* monoclinic cobalt titanium telluride (CoTi<sub>4</sub>Te<sub>8</sub>) (C2/m, no. 12): ML-r²SCAN+rVV10 predicted band gap 0.00 eV